Estimated by a model fitted to DFT

Crystal & Functional & Remark & Work of separation [J/m2] \\
\hline
hexagonal Pt₂Ge(101̄0)/orthorhombic ZnGeN₂(100) interface & ML-predicted r2SCAN+rVV10 & this method failed a lab check: work of separation & 2.27 \\
tetragonal NbBO₄(110)/monoclinic ZnSiO₃(100) interface & ML-predicted r2SCAN+rVV10 & - & 0.77 \\